Compound	Space group	Case	Functional	Remark	(+1/0) level relative to the valence band maximum [eV]
Sr2Sc2CrGeO10	P63mc	interstitial O	ML-DD-RSH-CAM	further charges may be stable	2.11
monoclinic Sr3Al2As4	C2/c	Al interstitial	ML-DD-RSH-CAM	further charges may be stable	1.36